formula & symmetry & system & method & remark & result \\
\hline
amorphous As43Ga13P18Al26 & - & - & ML-r2SCAN+rVV10 & a learned potential made the glass & E-modulus 63 GPa \\
CaTb & Imma & - & ML-r2SCAN meta-GGA & - & plasma frequency ω$_p$ 2.17 eV \\
Rb$_3$K$_3$Bi$_2$ & P3m1 & (10$\bar{1}$6)-oriented surface & ML-r2SCAN+rVV10 & - & γ$_{surf}$ 0.27 J m-2 \\
Hf$_5$Ni$_3$Pt$_2$Rh$_5$ & P$\bar{3}$ & - & ML-GGA-PBEsol & - & incompressibility 215 GPa \\